| Formula | Space group | Functional | Predicted electronic band gap [eV] |
|---|---|---|---|
| K₃HgZn₂F₉ | P-3m1, no. 164 | ML-HSE06 | 4.2 |
| MgCd₃Br₈ | R-3m, no. 166 | ML-HSE06 | 4.1 |
| BaLaGa₃O₇ | Cmm2, no. 35 | ML-HSE06 | 5.1 |
| Rb₁₁Bi₅O₁₂ | Cm, no. 8 | ML-HSE06 | 2.1 |
| SrCa₅S₆ | C2/m, no. 12 | ML-HSE06 | 3.4 |
| Ca₃Nb₄O₁₂F₂ | R-3m, no. 166 | ML-HSE06 | 4.2 |
| Ag₃TeC₄ | Pmn2₁, no. 31 | ML-HSE06 | 0.0 |
| Li₁₀Be₃Zn₂Ge₅S₂₀ | Pna2₁, no. 33 | ML-DD-r2SCANH with spin-orbit coupling | 4.6 |
| La₂Rh₂Se₃S | I4/mmm, no. 139 | ML-HSE06 | 0.0 |
| As₄O₃ | Pnma, no. 62 | ML-HSE06+D3 | 3.1 |
| Li₇Ca₆Ta₄S₄O₁₃ | P1, no. 1 | ML-HSE06 | 1.2 |
| Ba₃InAs₃ | Pnma, no. 62 | ML-HSE06 | 1.0 |
| PdPt₇Se₈ | P-4, no. 81 | ML-HSE06 | 0.8 |
| Na₅NbBi₂P₄O₁₈ | P1, no. 1 | ML-HSE06 | 4.4 |
| Li₂ZrCl₆ | P4₂/mnm, no. 136 | ML-HSE06 | 4.5 |
| SrAu₃Pu₂N₆ | P-1, no. 2 | ML-HSE06 | 0.3 |
| AgMnF3 | Pm-3m | ML-HSE06 | 3.0 |
| Sr2CaHg3H12 | I4/m | ML-HSE06 | 2.8 |
| Sr2Bi15Sb23P21 | P63/mmc | ML-HSE06 | 0.0 |
| Rb₃InO₃ | P2₁/c, no. 14 | an ML model of an optimally tuned hybrid with spin-orbit coupling | 4.6 |
| La₃GeS₂ | Immm, no. 71 | ML-HSE06 | 0.0 |
| Ca2CoReB18 | R-3 | ML-HSE06 | 0.0 |
| Be₂AsO₃N | P2₁/m, no. 11 | ML-HSE06 | 4.7 |
| NaVCoAl₄ | Imma, no. 74 | ML-HSE06 | 0.0 |
| Cd₃As₂O₆ | P1, no. 1 | ML-G0W0 with spin-orbit coupling | 4.2 |
| La₄Al₃CuB₆O₂₁ | F-43m, no. 216 | ML-HSE06 | 2.1 |
| Li₂ScGaSe₄ | I-4, no. 82 | ML-HSE06+D3 | 3.4 |
| ZnSiAs₂ | I-42d, no. 122 | ML-DD-RSH-CAM with spin-orbit coupling | 1.7 |
| Ca₃BiO₅ | C2, no. 5 | ML-HSE06 | 1.5 |
| Zn30SeTe23S6 | P1 | ML-HSEsol | 2.0 |
| Ti₂NbTe₆ | C2/m, no. 12 | ML-HSE06 | 0.0 |
| VBi₉S₃O₁₃ | R-3, no. 148 | ML-HSE06 with spin-orbit coupling | 1.8 |